All results below come from a machine-learned surrogate that estimates what the named method would give; none is a calculation or measurement. Some random noise has been added.

Note that the ML-predicted HSE06 pairing energy (isolated neutral defects minus neutral pair, positive if bound) for a defect pair in Si2N2O with substitutional Cr on the N site next to W at an interstitial site is 4.0 eV.
Result for a vacant O site and substitutional Au on the La site side by side in rhombohedral LaAlO3, ML-predicted HSE06 level, binding energy (drop in energy from two distant neutral defects to one neutral pair): 5.5 eV.
As for the first-neighbour pair formed by one P atom in place of a host O atom and the N-on-O substitution in rutile SnO2, the defect-pair binding energy (all species neutral, positive for attraction) with ML-predicted HSE06 comes out at 2.3 eV.
Based on ML-predicted HSE06, the neutral-pair binding energy (positive when the pair is more stable than its separate neutral parts) for α-Al2O3 with the Sb-on-O substitution sitting right next to the Hf_Al substitutional defect is estimated at about 3.83 eV.
The predicted pair binding energy for the Si-on-Se substitution as a nearest neighbour of Ni on the W sublattice in bulk 2H-WSe2 (remark: all defects neutral), using ML-predicted HSE06, is 1.4 eV.
